Output of a DFT surrogate for materials that may not exist (not calculations).

BL NiPd2Se3 by ML-r²SCAN+rVV10 (remark: this method failed a lab check) => work of separation W_sep 0.506 J/m^2